InSb2O4Cl [P4/mmm], (112)-oriented surface, from the bulk band edges by ML-DFT-HSE06 => electron affinity χ 4.20 eV
CaSeO4 [P-1], (001) surface, from the bulk band edges by ML-DFT-HSE06 => electron affinity χ 3.34 eV
Cu2SbAsO6F2 [P3], (10-10)-oriented surface, from the bulk band edges by ML-DFT-r2SCAN => electron affinity χ 6.29 eV
Mg14Si5Bi4As2P2N8 [P-1], (011)-oriented surface, from the bulk band edges by ML-DFT-HSE06 => electron affinity χ 2.96 eV